Machine-learning estimates, not calculations

[estimated r2SCAN] Si2N2O [Cmc2_1, no. 36], interstitial rhenium diffusion, orthorhombic, +1 charge state: migration barrier = 0.84 eV
[estimated r2SCAN] Al [Fm-3m, no. 225], diffusion of aluminum-site oxygen via aluminum vacancies, fcc: migration barrier = 0.78 eV
[ML-predicted HSE06] ZrO2 [P4_2/nmc, no. 137], interstitial tungsten diffusion, tetragonal, neutral: migration barrier = 1.85 eV
[ML-r2SCAN] CdTe [F-43m, no. 216], interstitial bromine diffusion, zinc-blende, +1 charge state: migration barrier = 0.59 eV
[ML-predicted HSE06] SiC [F-43m, no. 216], interstitial sulfur diffusion, 3C, -2 charge state: migration barrier = 1.91 eV
[estimated r2SCAN] InGaZnO4 [P2/m], P migration by the interstitial mechanism, ordered crystalline, charge +1: migration barrier = 1.11 eV
[ML-estimated r2SCAN] ZnTe [F-43m], Sc migration by the vacancy mechanism, zinc-blende, on Zn's site, paired with a vacancy of Zn, charge -1: migration barrier = 1.32 eV
[surrogate HSE06] ZnS [F-43m, no. 216], interstitial beryllium diffusion, zinc-blende, +2 charge state: migration barrier = 0.82 eV
[estimated r2SCAN] TiO2 [P4_2/mnm, no. 136], interstitial barium diffusion, rutile, +2 charge state: migration barrier = 1.65 eV
[ML-estimated r2SCAN] In2O3 [Ia-3, no. 206], interstitial chromium diffusion, bixbyite, +4 charge state: migration barrier = 1.5 eV
[ML-estimated HSE06] GaP [F-43m], Ta migration by the interstitial mechanism, zinc-blende, charge +1: migration barrier = 1.45 eV
[surrogate r2SCAN] GaAs [F-43m, no. 216], interstitial iron diffusion, zinc-blende, +3 charge state: migration barrier = 0.88 eV
[ML-predicted r2SCAN] ZrN [Fm-3m], Zn migration by the vacancy mechanism, rock-salt, on Zr's site, paired with a vacancy of Zr: migration barrier = 3.39 eV
[estimated r2SCAN] WSe2 [P6_3/mmc, no. 194], interstitial ruthenium diffusion, bulk 2H, neutral: migration barrier = 1.47 eV
[ML-predicted r2SCAN] TaC [Fm-3m, no. 225], diffusion of carbon-site copper via carbon vacancies, rock-salt: migration barrier = 5.41 eV
[surrogate HSE06] CaF2 [Fm-3m, no. 225], interstitial cobalt diffusion, fluorite-type, +3 charge state: migration barrier = 2.13 eV
[ML-HSE06] AlN [P63mc], C migration by the vacancy mechanism, wurtzite, on N's site, paired with a vacancy of N, charge -2: migration barrier = 4.81 eV
[estimated HSE06] InP [F-43m], N migration by the interstitial mechanism, zinc-blende, charge +2: migration barrier = 1.62 eV
[ML-estimated HSE06] ZnO [P63mc], K migration by the vacancy mechanism, wurtzite, on Zn's site, paired with a vacancy of Zn, charge -3: migration barrier = 1.66 eV
[estimated r2SCAN] LiTaO3 [R3c, no. 161], interstitial manganese diffusion, rhombohedral, +2 charge state: migration barrier = 1.46 eV
[ML-predicted HSE06] C [Fd-3m, no. 227], diffusion of carbon-site sulfur via carbon vacancies, diamond-cubic, -2 charge state: migration barrier = 7.7 eV
[estimated r2SCAN] BeO [P63mc], Cl migration by the vacancy mechanism, wurtzite, on O's site, paired with a vacancy of O, charge +3: migration barrier = 2.79 eV
[estimated HSE06] BN [F-43m, no. 216], interstitial palladium diffusion, zinc-blende, +2 charge state: migration barrier = 2.15 eV
[ML-estimated r2SCAN] Al2O3 [C2/m, no. 12], interstitial sulfur diffusion, θ-phase, +2 charge state: migration barrier = 0.75 eV